Task: estimate the ML model of a learned potential result for BaO-doped SiO₂ glass (13 mol% BaO).
Answer: density 2.6 g/cm³

Q: What does ML-r2SCAN give for a neutral vacancy on the Zn sublattice in SnZnN₂ in Pna2₁ (under zinc-rich conditions)?
A: The formation energy is 5.0 eV.

Q: What does an ML model of the study of adsorption in HSE06+D4 (starting from r2SCAN's structures) give for a (011̄2)-oriented LaCsSiO₄ surface in R3?
A: The adsorption energy of H by HSE06+D4 is 0.5 eV.

Q: What does ML-r2SCAN+rVV10 give for Te₆₇Sb₃₃ glass (remark: a learned potential made the glass)?
A: The Young's modulus is 21 GPa.